Learned estimates of DFT results for materials that may not exist (not calculations):

ML-DFT-r2SCAN run on Ni8Sr3B6 (space group Fmmm, #69) finished: resistivity at 300 K = 41.1 μΩ cm
ML-DFT-HSE06 run on (011)-oriented C4H10N4O6 surface (space group P2_1/c, #14), from the bulk band edges finished: ionization potential = 7.24 eV
ML-r²SCAN+rVV10 run on Cmcm ZrSi2(021) on P42/nmc ZrO2(101), fit 3 (remark: this method failed a lab check) finished: work of separation = 1.18 J/m²
ML-r²SCAN+rVV10 run on UYTl2Se4 (space group P2/m, #10) finished: hole mass = 2.58 m_e
ML-DFT-r2SCAN run on VNaP2S6 (space group P-1, #2), temp. 300 K finished: isotopically pure lattice thermal conductivity = 1.07 W/(m K)
ML-r²SCAN+rVV10 with HSE06 band edges run on RuAl (110) contact to monolayer phosphorene (remark: this method failed a lab check) finished: electron barrier = 0.43 eV
ML-DFT-r2SCAN run on SnInAuSe3 (space group Cmcm, #63) finished: hole mass = 0.48 m_e
ML-DFT-r2SCAN run on C17H17N3O2S (space group P2_1, #4), S–N antisite pair, charge: 0 finished: energy to exchange two nearby atoms = 1.39 eV
ML-r²SCAN+rVV10 run on Ca5Te4S (space group P3m1), (0001) surface finished: ionization potential = 4.97 eV
ML-DD-RSH-CAM with spin-orbit coupling run on Ge2Si5H2 (space group Aem2, #39) finished: estimated band gap = 1.55 eV
ML-DFT-HSE06 run on Al7AsTe16O44 (space group P1, #1) finished: electronic permittivity = 3.98
ML-r²SCAN+rVV10 run on W-Si-Te glass (22 at.% Si and 22 at.% Te, balance W) (remark: a learned potential made the glass) finished: formation energy = 0.22 eV/atom